| Compound | Symmetry | Case | Method | Result |
|---|---|---|---|---|
| LaTa3O9 (10-1) | P2_1/m, monoclinic | from the bulk band edges | ML-HSE06 | EA 2.69 eV |
| Ca11(OW2)2W6 | P4_2/mnm, tetragonal | - | ML-r²SCAN shifted to the HSE06 gap | 589 nm refractive index 3.74 |
| Cd2MnSnO6 | R3, rhombohedral | - | ML-HSE06 | predicted energy gap including spin-orbit interaction 2.93 eV |
| BeSnAsP | R-3, rhombohedral | at 300 K | ML-r2SCAN | median lifetime of heat-carrying phonons 128 ps |